# Approximate values from a learned model for known or invented materials

Formula	Symmetry	Case	Theory	Remark	Result
trigonal Rb6Sn2O3Br4	#164	Se at the Br position (Se_Br)	an ML model of the study of a defect (r²SCAN+rVV10, against HSE06's band edges, with one trapped carrier's self-interaction removed)	further charges may be stable	formation energy of the defect with the Fermi level at mid-gap, under growth conditions that favour it 0.23 eV
monoclinic Ce4Ni2Pd5	#10	-	ML-r²SCAN	-	shear modulus G 26.7 GPa
orthorhombic Gd2NiMnO6	#41	-	ML-r²SCAN	-	m_h* 1.37 m_e
Cs3Mg3AlGa2F18	P-1	-	ML-DD-RSH-CAM with spin-orbit coupling	-	predicted electronic band gap 11.26 eV
tetragonal KCdSb	#129	Li at the Cd position (Li_Cd)	ML-HSE	further charges may be stable	E(0/-1) - E_VBM 0.03 eV
rhombohedral LaIr2Ga5	#160	-	ML-r²SCAN	-	electrical resistivity at 300 K 44.5 μΩ cm
Ti2N on GaN(000-1)	-	-	ML-r²SCAN	-	energy per unit interface area -0.05 J m-2
orthorhombic Th2Te3	#26	-	ML-r²SCAN	-	E_f -1.39 eV per atom